Surrogate-model predictions for known or invented materials (not calculations):

With ML-r2SCAN meta-GGA, we obtain for Sr2PdIrO6 (space group C2/m) a mean electron mass of 5 electron masses.

With ML-r2SCAN meta-GGA, we obtain for IrRh on amorphous HfSiO4 (remark: a learned potential made the glass; this method failed a lab check) an effective work function of 5.0 eV.

With ML-r2SCAN meta-GGA, we obtain for a dilute Al solute in Ag (space group Fm-3m) a heat of solution from its element of -0.2 eV.

Calculations on amorphous SiO2-Bi2O3-MgO (molar ratio 73.6:14.9:11.5) with ML-r2SCAN meta-GGA (remark: a learned potential made the glass) yield a static dielectric constant of 8.

Calculations on triclinic C8H11Cl2O2VPd (space group P-1, #2) with ML-HSE06 hybrid DFT yield a predicted band gap of 3.3 eV.

With ML-r2SCAN meta-GGA, we obtain for the tetragonal Pd2SrP2 (101) surface (space group I4/mmm, #139) a work function of 3.0 eV.

Calculations on monoclinic Ge2SeS3 (space group P2/c, #13) with ML-r2SCAN+rVV10 (remark: without LO-TO splitting) yield a top optical phonon of 442 cm⁻¹.

Calculations on monoclinic Na2Bi2PoTi2O10 (space group P2_1/c, #14) with ML-r2SCAN+rVV10, without spin-orbit coupling, averaged at 300 K, over all directions yield a mean hole mass of 4 mₑ.

With ML-r2SCAN+U, we obtain for a single Sb ↔ Cr site swap in orthorhombic CrSb2O5 (space group Pnma, #62) (charge: 0) an energy to exchange two nearby atoms of 2.3 eV.

With ML-r2SCAN meta-GGA, we obtain for largely disordered Cr3Ca on amorphous Al2O3 (remark: a learned potential made the glass) a unrelaxed work of separation of 3.7 J/m².

With ML-r2SCAN+rVV10 with HSE06 band edges, we obtain for the R-3m RbSmO2(0001)/I-42d CuInS2(110) interface (remark: 4f levels left out) a valence offset (film less substrate) of 0.5 eV.

With ML-r2SCAN meta-GGA, we obtain for a neutral O vacancy in CaMgO2 (space group Pmna) (O-rich) a defect formation energy of 7.0 eV.

Calculations on Ir(111) in contact with B-ended aluminium diboride-structured HfB2(0001) with ML-r2SCAN+rVV10 (remark: this method failed a lab check) yield a work of separation of 4.9 J/m².

Calculations on amorphous Al0.8Sc0.2O1.29N0.14 on 4H-SiC with ML-r2SCAN with hybrid band edges (remark: a learned potential made the glass; this method failed a lab check) yield an electron barrier of 1.0 eV.

Calculations on interstitial Sb in ScSbO4 (space group I41/amd) with ML-DD-RSH-CAM (remark: further charges may be stable) yield a transition level above valence band (0/-1) of 5.1 eV.

With ML-r2SCAN meta-GGA, we obtain for CdSe(10-10) covered by TiFe an interface energy of 0.5 J/m².